Read every value below as a machine-learned estimate of what the stated method would give, not as a calculation or measurement. Some random noise has been added.

ML-predicted r²SCAN+rVV10 | Co(0001) on BaO(001) with H at a coverage of 1/2 ML between them (remark: this method failed a lab check: a work of adhesion's change between two substrates) | impurity-modified work of separation | 0.69 J/m²
The table lists the ML-predicted r²SCAN work of adhesion (energy per area to part the interface into relaxed surfaces, leaving the impurity where the energy is lower) for the Ni(111)/VN(110) boundary decorated with O impurities at 1.2e15 cm⁻² (remark: not checked against measurements) as about 0.7 J/m².
Within the ML-predicted r²SCAN approximation, the interfacial work of separation for Pt(001)/LiCl(001) with 1.2e15 C atoms per square centimetre between film and substrate (remark: not checked against measurements) takes the value 0.15 J/m².
According to ML-predicted r²SCAN+rVV10, the relaxed separation work for Al(001) in contact with Mg-terminated KMgF3(001) across an interface containing O at a coverage of 0.50 ML (remark: this method failed a lab check: a work of adhesion's change between two substrates) equals 0.4 J/m².
Entry for the Sn(100)-on-NbN(001) interface carrying H at a coverage of 1.20 ML (remark: not checked against measurements): ML-predicted r²SCAN relaxed adhesion energy (work per area to split the interface, minimized over which surface keeps the impurity) = 0.41 J/m².
With exchange and correlation described by ML-predicted r²SCAN+rVV10, the interfacial work of separation (both surfaces relaxed, impurity retained by the one that binds it more strongly) for the Cu(111)/ε-TaN-structured TaN(11-20) junction incorporating 11.5 Si atoms per square nanometre (remark: this method has passed no lab check, and failed one on pairs that react) is 1.8 J/m².
What does ML-predicted r²SCAN give for the relaxed work of separation of rock salt-structured TaN(001) coated with Ir(111), with 5.2e14 Zr atoms per square centimetre at the boundary (remark: not checked against measurements)? 1.62 J/m².
For the work of separation for the Ag(001)/HfSi(111) interface after the addition of 1.0e15 Zr atoms per square centimetre (remark: not checked against measurements), the ML-predicted r²SCAN value is 2.5 J/m².
The relaxed adhesion energy (work per area to split the interface, minimized over which surface keeps the impurity) that ML-predicted r²SCAN+rVV10 assigns to Cd(0001) in contact with polar orthorhombic hafnia-structured HfO2(110) across an interface containing Al at a coverage of 1 ML (remark: this method failed a lab check: a work of adhesion's change between two substrates) is 1.20 J/m².
Density functional theory with ML-predicted r²SCAN+rVV10 puts the relaxed interfacial work of separation for Pt(111) in contact with La2O3(0001) across an interface containing a sheet density of 5.3e14 N atoms per cm² (remark: this method failed a lab check: a work of adhesion's change between two substrates) at 1.0 J/m².
Within the ML-predicted r²SCAN+rVV10 approximation, the work of separation after relaxation for V(110)/polar orthorhombic hafnia-structured ZrO2(110) with O at an areal density of 2.7 nm^-2 between film and substrate (remark: this method failed a lab check: a work of adhesion's change between two substrates) takes the value 2.4 J/m².
